ML-r²SCAN gives the As4BeSn2Sr (100) surface [I-4, tetragonal] a r2SCAN-calculated carbon adsorption energy ΔE_C of 3.57 eV.
ML-HSE06 gives NpRb3Sb2Te6 [C2/m, monoclinic] a predicted band gap of 1.67 eV.
ML-r²SCAN predicts that the Ca5Ge12HgIn6Ir12Pb (110) surface [I-42m, tetragonal] has a vacuum work function of 3.97 eV.
ML-r2SCAN+rVV10 predicts that FNpRbSe2 [P21/m, monoclinic] has an electron effective mass m* of 12.8 m_0.
ML-r2SCAN+rVV10 predicts that ML BiOI contacted by Cd(10-10) has a work of separation without relaxation of 0.30 J/m².
ML-HSE06 predicts that SrMg(CO3)2 [P-1] has a predicted band gap of 6.91 eV.
ML-r2SCAN+rVV10 predicts that Hg2PbSe2 [C2/m, monoclinic] has an E_form of -0.30 eV per atom.
ML-r²SCAN predicts that the N7SnY7 (112) surface [P4/mmm, tetragonal] has a vacuum work function of 2.46 eV.
ML-r²SCAN predicts that largely disordered AlAu on amorphous HfO2 (remark: a learned potential made the glass; this method failed a lab check) has a metal gate effective work function of 3.64 eV.
ML-r2SCAN on a learned potential's paths gives sulfur hopping between interstitial positions in KO2PaS [P4mm, tetragonal] (ion charge: 2, path: the easiest) a migration energy barrier of 0.49 eV.
ML-HSE06 predicts that the CaLa2MnO6 (31-1) surface [C2/m, monoclinic] (from the bulk band edges) has a valence band maximum below the vacuum level of 6.67 eV.
an ML model of a dielectric-dependent hybrid + SOC gives the KNbO3/YGaO3 interface grown on Ba0.5Ca0.5HfO3(001) (remark: this method failed a lab check) a conduction band offset E_c(YGaO3) − E_c(KNbO3) of 2.18 eV.
ML-r2SCAN+rVV10 gives a-Si45N35H11O9 (2.644 g/cc) (remark: a learned potential made the glass) a formation energy E_f of -0.95 eV per atom.
ML-HSE06 gives lithium incorporated on the calcium sublattice (LiCa) in CaSe [Fm-3m, cubic] (remark: further charges may be stable) an ε(0/-) − E_v of 0.19 eV.
ML-HSE06 + SOC predicts that In0.3125Ga0.6875As0.0625Sb0.9375/InAs0.9375P0.0625 on GaSb(110) (remark: this method failed a lab check) has a valence band offset E_v(In0.3125Ga0.6875As0.0625Sb0.9375) − E_v(InAs0.9375P0.0625) of 0.71 eV.
an ML model of a dielectric-dependent hybrid + SOC gives β-Al0.75Ga1.25O3/β-Al1.5In0.5O3 on β-Al0.25In0.25Ga1.5O3(010) (remark: this method failed a lab check) a conduction band offset E_c(β-Al1.5In0.5O3) − E_c(β-Al0.75Ga1.25O3) of 0.08 eV.
ML-r2SCAN with HSE06 band edges predicts that fluorine incorporated on the oxygen sublattice (FO) in BaNiO2 [Cmcm, orthorhombic] (remark: further charges may be stable) has an ε(+/0) − E_v of 1.27 eV.
ML-HSE06 + SOC predicts that the GaAs0.5Sb0.5/Zn0.4375Cd0.5Mg0.0625Se interface grown on InP(001) (remark: this method failed a lab check) has a conduction band offset E_c(Zn0.4375Cd0.5Mg0.0625Se) − E_c(GaAs0.5Sb0.5) of -0.24 eV.
ML-HSE06 predicts that La4N5Y [R-3m, rhombohedral] has a predicted band gap of 0.79 eV.
ML-HSE06 + SOC gives the CdS/Al0.6875Ga0.3125As interface grown on InP(001) (remark: this method failed a lab check) a valence band offset E_v(CdS) − E_v(Al0.6875Ga0.3125As) of -1.25 eV.
ML-r2SCAN with HSE06 band edges gives aluminum incorporated on the magnesium sublattice (AlMg) in GeMgN2 [Pna21, orthorhombic] (growth conditions giving the lowest defect formation energy) (remark: further charges may be stable) a formation energy for E_F in the middle of the band gap of 0.29 eV.
ML-r²SCAN gives amorphous 64Al2O3-36Ga2O3 (mol%) (remark: a learned potential made the glass) an energy of formation of -2.80 eV per atom.
ML-HSE06 on a learned potential's paths predicts that migration of the zinc vacancy in ordered Zn0.5Cd0.5Se [R3m, rhombohedral] (ion charge: 2, path: the easiest) has a migration energy barrier of 1.17 eV.
ML-HSE06 gives a fluorine-site vacancy (VF) in C2F6 [C2/m, monoclinic] (remark: further charges may be stable) an ε(0/-) − E_v of 7.08 eV.
ML-r²SCAN predicts that the LiPt4ScSn5Zr4 (10-10) surface [R3m, rhombohedral] has a surface energy σ of 1.78 J/m².
ML-r2SCAN+rVV10 with HSE06 band edges predicts that a film of rhombohedral Sb2Te3(0001) on rhombohedral La2GeI2(0001) has a valence band offset E_v(Sb2Te3) − E_v(La2GeI2) of 0.33 eV.
ML-r2SCAN+rVV10 gives the Hf5Na4O12 (11-22) surface [P-3m1, trigonal] a surface energy σ of 1.22 J/m².
ML-r2SCAN+rVV10 gives Pd(001) on SnO(001) (litharge structure) (remark: this method failed a lab check) an interfacial work of separation of 2.36 J/m².
ML-r²SCAN gives OPr2Se2 [P21/c, monoclinic] a compression modulus of 73 GPa.
ML-HSE06 gives amorphous Ta52Al37Ga11 oxide (remark: a learned potential made the glass) a predicted electronic band gap taking tail states into account of 4.82 eV.
ML-r2SCAN+rVV10 with HSE06 band edges gives fluorine incorporated on the selenium sublattice (FSe) in IrNaSe2 [Fd-3m, cubic] (growth conditions giving the lowest defect formation energy) (remark: further charges may be stable) a formation energy for E_F in the middle of the band gap of 2.38 eV.
ML-r2SCAN+rVV10 with HSE06 band edges gives a film of trigonal CaO2H2(0001) on orthorhombic TlI(010) a valence band offset E_v(CaO2H2) − E_v(TlI) of -1.67 eV.